Values estimated by a neural network for known or invented materials (not first-principles results).

[ML-r2SCAN+rVV10 with HSE06 band edges] monoclinic LaNbO4(010) deposited on tetragonal ZnGeP2(100): valence offset (film less substrate) = -3.33 eV
[ML-r2SCAN+rVV10 with HSE06 band edges] fluorite ThO2(111) deposited on cubic ZnSe(111)A: valence offset (film less substrate) = -2.34 eV
[ML-r2SCAN+rVV10 with HSE06 band edges] tetragonal SnF4(001) deposited on zinc-blende AlSb(100): valence offset (film less substrate) = -5.18 eV
[ML-r2SCAN+rVV10 with HSE06 band edges] orthorhombic RuAs2(101) deposited on tetragonal PrSF(001) (remark: 4f levels left out): valence offset (film less substrate) = 1.80 eV